CaF2 (P63/m) by ML-HSE06 => ion-clamped dielectric constant 2.16
Ca<sub>15</sub>Bi<sub>32</sub>SnO<sub>64</sub> (C2/m) by ML-r2SCAN => ion-clamped dielectric constant 5.30
La<sub>4</sub>N<sub>2</sub>Se<sub>2</sub>S (C2/m) by ML-HSE06 => ion-clamped dielectric constant 6.30
Ge<sub>3</sub>MoO<sub>6</sub> (P-31c) by ML-HSE06, on the structure from r²SCAN+U+rVV10 => ion-clamped dielectric constant 4.37
mercury hydroxyfluoride (P2<sub>1</sub>2<sub>1</sub>2<sub>1</sub>) by ML-HSE06 => ion-clamped dielectric constant 3.21
UCs₃F₈ (P6₃mc, hexagonal) by ML-HSE06 => ion-clamped dielectric constant 2.25
trizinc diarsenide (Ia-3) by ML-r2SCAN => high-frequency dielectric constant ε<sub>∞</sub> (r2SCAN) 15.5
Tb<sub>2</sub>Hf<sub>2</sub>O<sub>7</sub> (Fd-3m) by ML-HSE06 => ion-clamped dielectric constant 4.00
SrTeSe<sub>2</sub> (Pm) by ML-r2SCAN => high-frequency dielectric constant ε<sub>∞</sub> (r2SCAN) 11.7
Ba<sub>4</sub>Sr<sub>2</sub>HfZr<sub>2</sub>Ti<sub>3</sub>S<sub>18</sub> (P-1) by ML-r2SCAN => ion-clamped dielectric constant 8.1
silver(I) bromide (F-43m) by ML-r2SCAN => ion-clamped dielectric constant 4.01
CaSn<sub>2</sub>S<sub>3</sub> (Immm) by ML-r²SCAN and r²SCAN+rVV10 => ion-clamped dielectric constant 13.6
Ba2Mg2La2TeO10 (P2221) by ML-r2SCAN => ion-clamped dielectric constant 3.92
Ba4MnRuO8 (Cmmm) by ML-r²SCAN+U and HSE06 => ion-clamped dielectric constant 4.78
Sr<sub>3</sub>MgSeS<sub>3</sub> (P1) by ML-HSE06 => ion-clamped dielectric constant 4.36
barium manganese arsenide (I4/mmm) by ML-HSE06 => ion-clamped dielectric constant 10.1
MnIn<sub>2</sub>F<sub>6</sub> (P-1) by ML-HSE06 => ion-clamped dielectric constant 2.94
FeOsO<sub>4</sub> (P2/c) by ML-HSE06 => ion-clamped dielectric constant 8.3
LaLu<sub>2</sub>V<sub>6</sub>Ag<sub>3</sub>Te<sub>12</sub> (P2<sub>1</sub>) by ML-r2SCAN => ion-clamped dielectric constant 11.7
CsK<sub>2</sub>LiGe<sub>2</sub>Si<sub>2</sub> (Pnma) by ML-r2SCAN => high-frequency dielectric constant ε<sub>∞</sub> (r2SCAN) 6.15
CsAgV<sub>2</sub>O<sub>6</sub> (C2/c) by ML-HSE06 => ion-clamped dielectric constant 3.48
AgGa<sub>5</sub>S<sub>8</sub> (P4/nmm) by ML-PBEsol+U => ion-clamped dielectric constant 6.06
Y<sub>3</sub>NbS<sub>7</sub> (P-1) by ML-HSE06 => ion-clamped dielectric constant 7.97
BaMg<sub>2</sub>SiP<sub>2</sub>O<sub>10</sub> (P1) by ML-HSE06 => ion-clamped dielectric constant 2.60
HoScTe<sub>3</sub> (Pnma) by ML-r2SCAN => ion-clamped dielectric constant 10.6
Mn<sub>2</sub>ZnWO<sub>6</sub> (Pmm2) by ML-r²SCAN+U and HSE06 => ion-clamped dielectric constant 4.66
BaRa<sub>3</sub>Ti<sub>4</sub>H<sub>3</sub>Cl<sub>9</sub> (P-1) by ML-r2SCAN => high-frequency dielectric constant ε<sub>∞</sub> (r2SCAN) 4.68
K<sub>4</sub>PrTm<sub>3</sub>S<sub>2</sub>O<sub>14</sub> (P1) by ML-HSE06 => ion-clamped dielectric constant 2.99
CdBeSn<sub>2</sub>P<sub>4</sub> (I-4) by ML-HSE06 => ion-clamped dielectric constant 9.8
Hf<sub>2</sub>Ta<sub>2</sub>AlGa<sub>4</sub>N<sub>11</sub> (P2<sub>1</sub>/c) by ML-HSE06 => ion-clamped dielectric constant 6.69
Sr2MgNpO6 (P21/c) by ML-HSE06 => ion-clamped dielectric constant 3.77
V<sub>5</sub>CdO<sub>3</sub>F<sub>10</sub> (C2/c) by ML-r²SCAN+U and HSE06 => ion-clamped dielectric constant 3.40